Learned estimates of DFT results for real and hypothetical materials.

ML-r2SCAN+rVV10 shifted to the HSE06 gap gives Ba$_2$YInS$_4$ [#6] an optical absorption edge at 10 μm⁻¹ (direct transitions only) of 2.55 eV.
ML-DFT (r2SCAN) gives Hf$_9$Sc$_3$TaFe$_4$ [#166] an elastic tensor component C$_{44}$ of 46.2 GPa.
ML-DFT (r2SCAN) gives NaSc(SO4)2 [P21/m] (at 300 K) a median lifetime of heat-carrying phonons of 1.95 ps.
ML-r2SCAN+rVV10 gives Ca5CrN5 [C2/m] a lattice vibrational free energy at 200 K of 52.1 meV atom⁻¹.